ML estimates for possibly hypothetical materials.

ML-r2SCAN run on IrPt4Ti5 (P4/mmm) finished: estimated band gap with SOC = 0.0 eV
ML-r2SCAN run on AgCa4Pt (C2/c) finished: C_abs/V of a small sphere in water (400–700 nm) = 54 μm²/μm³
ML-r2SCAN run on niobium monoselenide (P6_3/mmc) finished: solar-weighted absorptance of an optically thick sample = 41 %
ML-r2SCAN run on Au3Sn2 (Fdd2) finished: wavelength at the reflectance minimum = 568 nm